amorphous Nb2Zr2O9 on GaN
functional: ML-r2SCAN with hybrid band edges
remark: a learned potential made the glass; this method failed a lab check
conduction band offset ΔE_c (positive if lower in the semiconductor): 0.92 eV

Al0.7Ga0.3O1.5 on 1L-MoS2
functional: ML-r2SCAN with hybrid band edges
remark: a learned potential made the glass; this method failed a lab check
conduction band offset ΔE_c (positive if lower in the semiconductor): 1.40 eV

amorphous Ta0.8Si0.2O2.06Ti0.23 on Si3Ge
functional: ML-r2SCAN with hybrid band edges
remark: a learned potential made the glass; this method failed a lab check
conduction band offset ΔE_c (positive if lower in the semiconductor): 0.81 eV

amorphous Nd0.7Ga0.3O1.5 on 4H-SiC
functional: ML-r2SCAN with hybrid band edges
remark: a learned potential made the glass; this method failed a lab check; 4f levels left out
conduction band offset ΔE_c (positive if lower in the semiconductor): -0.07 eV

Al0.6Hf0.4O1.7 on 1L-WSe2
functional: ML-r2SCAN with hybrid band edges
remark: a learned potential made the glass; this method failed a lab check
conduction band offset ΔE_c (positive if lower in the semiconductor): 1.56 eV

Ge0.9Sc0.1O1.95 on 4H-SiC
functional: ML-r2SCAN with hybrid band edges
remark: a learned potential made the glass; this method failed a lab check
conduction band offset ΔE_c (positive if lower in the semiconductor): 0.09 eV

amorphous Ti0.6Si0.4O2 on GaN
functional: ML-r2SCAN with hybrid band edges
remark: a learned potential made the glass; this method failed a lab check
conduction band offset ΔE_c (positive if lower in the semiconductor): 1.42 eV

AlScO3 on InSb
functional: ML-r2SCAN with hybrid band edges
remark: a learned potential made the glass; this method failed a lab check
conduction band offset ΔE_c (positive if lower in the semiconductor): 3.43 eV

Er0.6Sc0.4O1.5 on GaN
functional: ML-r2SCAN with hybrid band edges
remark: a learned potential made the glass; this method failed a lab check; 4f levels left out
conduction band offset ΔE_c (positive if lower in the semiconductor): 1.51 eV

amorphous Ti0.9Dy0.1O1.95 on InGaAs2
functional: ML-r2SCAN with hybrid band edges
remark: a learned potential made the glass; this method failed a lab check; 4f levels left out
conduction band offset ΔE_c (positive if lower in the semiconductor): 1.49 eV

amorphous Si0.8Er0.2O1.9 on 4H-SiC
functional: ML-r2SCAN with hybrid band edges
remark: a learned potential made the glass; this method failed a lab check; 4f levels left out
conduction band offset ΔE_c (positive if lower in the semiconductor): 2.35 eV

Nb0.7Zr0.3O2.01N0.22 on 4H-SiC
functional: ML-r2SCAN with hybrid band edges
remark: a learned potential made the glass; this method failed a lab check
conduction band offset ΔE_c (positive if lower in the semiconductor): -0.41 eV

amorphous Al0.9Sn0.1O0.94N0.4 on monolayer MoSe2
functional: ML-r2SCAN with hybrid band edges
remark: a learned potential made the glass; this method failed a lab check
conduction band offset ΔE_c (positive if lower in the semiconductor): 0.71 eV

Hf0.6Ti0.4O2 on 1L-MoTe2
functional: ML-r2SCAN with hybrid band edges
remark: a learned potential made the glass; this method failed a lab check
conduction band offset ΔE_c (positive if lower in the semiconductor): 0.76 eV

amorphous Nb0.6Y0.4O1.8N0.2 on GaN
functional: ML-r2SCAN with hybrid band edges
remark: a learned potential made the glass; this method failed a lab check
conduction band offset ΔE_c (positive if lower in the semiconductor): 0.79 eV

amorphous Y0.7Tb0.3O1.5 on 4H-SiC
functional: ML-r2SCAN with hybrid band edges
remark: a learned potential made the glass; this method failed a lab check; 4f levels left out
conduction band offset ΔE_c (positive if lower in the semiconductor): -0.18 eV